Estimates for ideal, clean interfaces

Compound & Method & Remark & Ideal work of separation [J/m2] \\
\hline
SrHg(100) (Pm-3m) on an Ar(110) (Fm-3m) substrate & estimated r2SCAN+rVV10 & this method failed a lab check: work of separation & 0.12 \\
P-6m2 NbN(10-10) on R-3m LiCoO2(0001) & estimated r2SCAN+rVV10 & this method failed a lab check: work of separation & 1.06 \\
R-3m RbDyO2(10-14) on P41212 TeO2(110) & estimated r2SCAN+rVV10 & - & 1.2 \\
Pt(111) (Fm-3m) on a Sr$_2$Nb$_5$O$_9$(001) (P4/mmm) substrate & estimated r2SCAN+rVV10 & - & 2.21 \\
Pt$_2$B(0001) (P6$_3$/mmc) on a Si$_2$N$_2$O(010) (Cmc2$_1$) substrate & estimated r2SCAN+rVV10 & this method failed a lab check: work of separation & 2.19 \\
CuAlS$_2$(101) (I-42d) on a ZnAl$_2$O$_4$(110) (Fd-3m) substrate & estimated r2SCAN+rVV10 & - & 1.5 \\
BaAg$_2$(011) (Imma) on a Hf$_3$Al$_3$C$_5$(0001) (P6$_3$/mmc) substrate & estimated r2SCAN+rVV10 & - & 1.78 \\
Im-3m Ta(110) on Fm-3m Cu(100) & estimated r2SCAN+rVV10 & - & 3.96 \\
P63/mmc V2GaC(0001) on Fm-3m Rh2P(111) & estimated r2SCAN+rVV10 & - & 4.23 \\
Fm-3m Ir2P(100) on Cmcm Sr2Ta2O7(010) & estimated r2SCAN+rVV10 & this method failed a lab check: work of separation & 0.96 \\
Ta$_2$C(01-11) (P-3m1) on a Rb$_2$Se(110) (Fm-3m) substrate & estimated r2SCAN+rVV10 & this method failed a lab check: work of separation & 1.07 \\
ZrSi$_2$(001) (Cmcm) on a KLaO$_2$(10-14) (R-3m) substrate & estimated r2SCAN+rVV10 & this method failed a lab check: work of separation & 1.22 \\
P63/mmc Cd(10-11) on R-3m NaInS2(10-11) & estimated r2SCAN+rVV10 & this method failed a lab check: work of separation & 0.55 \\
Ir$_4$Si$_5$(001) (P2$_1$/m) on a ZrTe$_3$(10-1) (P2$_1$/m) substrate & estimated r2SCAN+rVV10 & - & 1.3 \\
Lu(10-10) (P6$_3$/mmc) on a ZrS$_3$(001) (P2$_1$/m) substrate & estimated r2SCAN+rVV10 & this method failed a lab check: work of separation & 2.67 \\
InF$_3$(0001) (R-3c) on a ScAlO$_3$(110) (Pnma) substrate & estimated r2SCAN+rVV10 & - & 1.6 \\